However they are worded, all statements below give machine-learned estimates of the named method's results, not calculations or measurements. Some random noise has been added.

Question: For an interstitial C atom sitting between the amorphous HfO2 film and the Ge(001) surface (remark: an idealized interface; a learned potential made the glass), what is the bulk-to-interface transfer energy (dopant energy at the best interface site minus that in the semiconductor) in ML-estimated r2SCAN? Answer: -1.0 eV.
As for Na at an interstitial site and a single H atom replacing O in adjacent positions in the SiO2 (P3221) lattice, the binding energy (neutral pair relative to its separate neutral parts, positive if bound) with ML-estimated HSE06 comes out at 3.1 eV.
Going by ML-estimated HSE06, the pair stabilization energy (energy saved by combining two neutral defects into a neutral complex) for the nearest-neighbour configuration of an interstitial Co atom and the F_i defect in 4H-SiC should be 2.64 eV.
Note on the RhSb/Si(001) heterointerface hosting a single Mg atom replacing Si (remark: an idealized interface): interfacial segregation energy with ML-estimated r2SCAN is about -2.73 eV.
Density functional theory with ML-estimated HSE06 puts the incremental interstitial binding energy for the Cl_i defect trapped by the vacancy-dopant cluster B3V in Ge (Fd-3m) (remark: all defects neutral) at 4.7 eV.
For a substitutional Zn atom at the interface of YGe (CrB type) on Si(111) (remark: an idealized interface), ML-estimated r2SCAN gives the interface segregation energy (lowest-energy interface site minus semiconductor bulk site) as -2.35 eV.
The table lists the ML-estimated r2SCAN+rVV10 relaxed separation energy per unit area for Ag(111) deposited over 4.0e14 Si atoms per square centimetre on baddeleyite-type ZrO2(111) (remark: this method failed a lab check: a work of adhesion's change between two substrates) as about 1.0 J/m².
Evaluating the dopant segregation energy for Al on a host lattice site at the junction of TaPt2 and Si(001) (remark: an idealized interface) with ML-estimated r2SCAN gives -1.7 eV.
In the ML-estimated r2SCAN description of one Ru atom in an interstitial position placed at the PdGa-on-Si(001) interface (remark: an idealized interface), the interface segregation energy is -1.2 eV.
The value we adopt for the ML-estimated HSE06 complex binding energy (sum of the two neutral formation energies minus that of the neutral pair) of litharge-type SnO containing an interstitial F atom and a single Ga atom replacing Sn as nearest neighbours is about 2.5 eV.
ML-estimated r2SCAN puts the interface segregation energy for the Mo interstitial sitting between the SrSi (relaxed from COD 1538529) film and the SiGe(110) surface (remark: an idealized interface) at -1.16 eV.
Within ML-estimated HSE06, the binding energy (drop in energy from two distant neutral defects to one neutral pair) for a pair of adjacent defects in MgO (Fm-3m) comprising La at a site normally held by Mg and the H-on-O substitution comes to 2.81 eV.
In the case of the first-neighbour pair formed by La on the Si sublattice and Br occupying one Ge site in SiGe (F-43m), the binding energy (separated minus paired, all defects neutral) from ML-estimated HSE06 is 3.85 eV.
In this work, the neutral-interstitial binding energy for silicon containing one Li atom in an interstitial position attached to a vacant site bordered by two Be in substitutional positions at the ML-estimated HSE06 level is about 1.89 eV.
The ML-estimated HSE06 trapping energy (energy released when the neutral cluster binds one more neutral interstitial) for interstitial S bound to the vacancy-centred SeV cluster in Ge is about 3.4 eV.
